Estimates from a network trained on simulations for real and hypothetical materials (not calculations).

K₂Bi₂MnS₅ in Pccm; ML-HSE06; estimated band-gap energy 2.2 eV